Surrogate-model predictions

Calculations on platinum digermanide (110) on a perovskite calcium stannate (010) substrate with ML-predicted r2SCAN+rVV10 (remark: this method failed a lab check: work of separation) yield a separation work of 1.18 J/m².
Calculations on BaPd(010) on a Pt₂Ge(10-10) substrate with ML-predicted r2SCAN+rVV10 yield a separation work of 2.01 J/m².
Calculations on thulium(0001) on an YPt₂(111) substrate with ML-predicted r2SCAN+rVV10 yield a separation work of 3.89 J/m².
Calculations on cesium bromide (110) on a copper gallium oxide (01-12) substrate with ML-predicted r2SCAN+rVV10 yield a separation work of 0.57 J/m².
Calculations on niobium phosphide (101) on a silicon diselenide (100) substrate with ML-predicted r2SCAN+rVV10 (remark: this method failed a lab check: work of separation) yield a separation work of 0.49 J/m².
With ML-predicted r2SCAN+rVV10, we obtain for hexagonal niobium nitride (10-11) on a titanium trialuminide (101) substrate a separation work of 3.14 J/m².
With ML-predicted r2SCAN+rVV10, we obtain for trinickel diselenide (10-11) on a scandium antimonide (100) substrate a separation work of 1.37 J/m².
Calculations on P42/mnm RuO2(101) on P63/mmc BaAgP(0001) with ML-predicted r2SCAN+rVV10 (remark: this method failed a lab check: work of separation) yield a separation work of 1.06 J/m².
With ML-predicted r2SCAN+rVV10, we obtain for F-43m NiMnSb(111) on Fddd RuGa2(010) (remark: this method failed a lab check: work of separation) a separation work of 3.1 J/m².
With ML-predicted r2SCAN+rVV10, we obtain for YbHg(110) on a CaPtO₃(110) substrate (remark: this method failed a lab check: work of separation) a separation work of 4.08 J/m².
With ML-predicted r2SCAN+rVV10, we obtain for Pd₂B(010) on a niobium diboride (0001) substrate a separation work of 4.39 J/m².
With ML-predicted r2SCAN+rVV10, we obtain for BaMg₂As₂(0001) on a strontium titanate (110) substrate a separation work of 0.95 J/m².